Estimated by a model fitted to DFT

* HfO2 (space group Pca21), interstitial C atom with Cd substituting for Hf as its nearest neighbour: ML-estimated HSE06 (remark: shallow levels aren't counted) ε(-4/-6) above the valence band maximum 6.04 eV
* α-Al2O3, substitutional La on the Al site paired with the Ni_Al substitutional defect at nearest-neighbour distance: ML-HSE06 energy gain upon La_Al(0) + Ni_Al(-1) → La_Al–Ni_Al(-1) 0.24 eV
* 4H-SiC, Ge_C substitution next to an O_i interstitial: estimated HSE06 binding energy of the neutral pair 0.02 eV